Machine-learning estimates, not calculations

crystal  space group  case  theory  result
ZrO2  -  +1 state of Fe in interstitial configuration, monoclinic  ML-HSE06  kinetic barrier to long-range diffusion 2.69 eV
W  Im-3m  W-site Sb with an adjacent W vacancy, bcc  estimated r2SCAN  energy barrier for diffusion (excluding formation) 2.29 eV
SiC  P63mc  vacancy-mediated I diffusion, 4H, on Si's site, paired with a vacancy of Si, charge 0  ML-HSE06  migration enthalpy 5.05 eV
ZrSiO4  I41/amd  mobile interstitial Ni in the +1 charge state, zircon-type  ML-estimated r2SCAN  migration enthalpy 0.4 eV
Y2O3  -  Nb interstitial in the +3 charge state, bixbyite  surrogate r2SCAN  rate-limiting migration barrier 2.16 eV
C  -  Ni on interstitial sites with charge +1, diamond-cubic  ML-estimated r2SCAN  migration barrier 0.49 eV
AlAs  F-43m  +1 state of mobile interstitial Ta, zinc-blende  ML-predicted HSE06  long-range migration barrier 1.81 eV
Au  -  He(i), fcc  ML-estimated r2SCAN  activation energy for migration 0.2 eV
ZnO  P63mc  mobile interstitial H in charge state -1, wurtzite  ML-predicted r2SCAN  migration enthalpy 1.2 eV
Al2O3  C2/m  migration of interstitial Pd, θ-phase, charge +1  ML-predicted HSE06  kinetic barrier to long-range diffusion 0.36 eV
Ge  -  interstitially diffusing Si with charge +2, diamond-cubic  ML-predicted r2SCAN  rate-limiting migration barrier 1.05 eV
Si  Fd-3m  Co on the Si site paired with a Si vacancy carrying total charge -2, diamond-cubic  ML-predicted r2SCAN  migration barrier 1.34 eV
HfSiO4  I41/amd  Ar migration by the interstitial mechanism, zircon-type, charge -2  ML-estimated r2SCAN  migration enthalpy 0.61 eV
F1 O1 Y1  R-3m  vanadium hopping between interstitial positions, rhombohedral, net charge 0  surrogate DFT (r2SCAN)  migration barrier 1.92 eV
α-quartz SiO2  -  interstitially diffusing H in charge state -1  ML-HSE06  migration barrier 0.82 eV
La2O3  P-3m1  C migration by the interstitial mechanism, hexagonal, charge +2  estimated r2SCAN  hopping barrier for long-range diffusion 1.45 eV